| crystal | functional | remark | conduction band offset (insulator relative to the semiconductor) [eV] |
|---|---|---|---|
| amorphous Hf0.6La0.4O1.1N0.47 on 4H-SiC | ML-r2SCAN with hybrid band edges | a learned potential made the glass; this method failed a lab check | 0.15 |
| Al0.6Zr0.4O1.03N0.44/Si stack | ML-r2SCAN with hybrid band edges, after melting in r2SCAN | this method failed a lab check | 0.95 |
| PrYO3/GaN stack | ML-r2SCAN with hybrid band edges | a learned potential made the glass; this method failed a lab check; 4f levels left out | 1.44 |
| amorphous Ta1O1.82N0.45 on GaN | ML-r2SCAN with hybrid band edges | a learned potential made the glass; this method failed a lab check | 0.81 |
| GaAlO3/GaN stack | ML-r2SCAN with hybrid band edges | a learned potential made the glass; this method failed a lab check | 1.29 |
| YScO3/4H-SiC stack | ML-r2SCAN with hybrid band edges | a learned potential made the glass; this method failed a lab check | 0.28 |
| P2Ti2O9/4H-SiC stack | ML-r2SCAN with hybrid band edges | a learned potential made the glass; this method failed a lab check | 0.88 |
| Zr0.6Nb0.4O1.6N0.4/GaN stack | ML-r2SCAN with hybrid band edges | a learned potential made the glass; this method failed a lab check | 0.42 |
| amorphous Ti2Ta2O9 on SiGe3 | ML-r2SCAN with hybrid band edges | a learned potential made the glass; this method failed a lab check | 0.96 |
| SiZrO4/GaP stack | ML-r2SCAN with hybrid band edges | a learned potential made the glass; this method failed a lab check | 1.90 |
| Ga0.9Sr0.1O1.45/single-layer MoSe2 stack | ML-r2SCAN with hybrid band edges | a learned potential made the glass; this method failed a lab check | 0.26 |
| BAlO3/single-layer MoS2 stack | ML-r2SCAN with hybrid band edges | a learned potential made the glass; this method failed a lab check | 2.84 |
| Sc2Zr2O7/3C-SiC stack | ML-r2SCAN with hybrid band edges, after melting in r2SCAN | this method failed a lab check | 2.24 |
| Pr0.7Sn0.3ON0.43/GaN stack | ML-r2SCAN with hybrid band edges | a learned potential made the glass; this method failed a lab check; 4f levels left out | 0.21 |
| Si2Ga2O7/SiGe3 stack | ML-r2SCAN with hybrid band edges | a learned potential made the glass; this method failed a lab check | 1.70 |
| amorphous Hf0.6Er0.4O1.8 on GaN | ML-r2SCAN with hybrid band edges | a learned potential made the glass; this method failed a lab check; 4f levels left out | 1.76 |